Surrogate-model predictions for possibly hypothetical materials (not first-principles results):

When S solute in Ta at 800 K is calculated with ML-DFT (r2SCAN), the grain boundary segregation free energy is -2.30 eV.
We ran ML-r²SCAN with HSE06's shift on amorphous Ge37Si12Sb7Te44 (remark: a learned potential made the glass; this method failed a lab check) and found that its predicted optical band gap (Tauc) is 0.52 eV.
We ran ML-r²SCAN, quasi-harmonic to first order on Hf8GeSi7 (space group P-1) and found that its r2SCAN-calculated average linear thermal expansivity at T = 300 K is 7.6 ×10⁻⁶ K⁻¹.
When ThCdAsN (space group R-3m) is calculated with ML-DFT (r2SCAN), the ε_elec from r2SCAN is 10.7.
We ran ML-DFT (r2SCAN) on Nb₂PdAl (space group P4/mmm, tetragonal) and found that its unscreened plasma frequency is 5.64 eV.
When the (210) surface of Zn3GaO (space group Pm-3m) is calculated with ML-DFT (r2SCAN), the surface energy is 0.41 J/m².
We ran ML-DFT (r2SCAN) on LaGe₃N₅ (space group P2₁2₁2₁, orthorhombic) and found that its rigidity modulus is 74 GPa.
When an indium monovacancy (VIn) in CuInHfSe₃ (space group P2₁/m, monoclinic) is calculated with ML-hybrid DFT (HSE06) (remark: further charges may be stable), the (+/0) thermodynamic transition level above the valence band edge is 0.01 eV.
When La₄PtO₈ (space group P1, triclinic) is calculated with ML-hybrid DFT (HSE06), the high-frequency dielectric constant is 4.31.
We ran ML-r²SCAN+rVV10 with HSE06 band edges on Fm-3m InTe(100) on Fm-3m PbSe(100) (remark: this method failed a lab check) and found that its n-type barrier height is -0.02 eV.
When MgPd3Ga2 (space group P4/mmm) is calculated with ML-DFT (r2SCAN), the unscreened plasma frequency is 6.95 eV.
When Y₂ScHfN (space group P4/mmm, tetragonal) is calculated with ML-DFT (r2SCAN), the bulk elastic modulus is 90 GPa.
When amorphous Ga66Ti17Zr12Sr5 oxide is calculated with ML-r²SCAN+rVV10 (remark: a learned potential made the glass), the volumetric mass density is 4.93 g/cm^3.
We ran ML-r²SCAN+rVV10 on Sr2HfSi2O8 (space group R-3m) and found that its bulk elastic modulus is 125 GPa.
When amorphous Ge54Si38Zr8 oxide is calculated with ML-r²SCAN+rVV10 (remark: a learned potential made the glass), the formation energy E_f is -2.32 eV per atom.
When the K(110)/MoN(0001) interface is calculated with ML-r²SCAN+rVV10 (remark: this method failed a lab check), the work of separation is 1.45 J/m².